Estimates from a network trained on simulations (not simulated directly)

We ran ML-r2SCAN+rVV10 on Pb2Bi2Sb2Se3 [P-3m1] and found that its G is 24.1 GPa.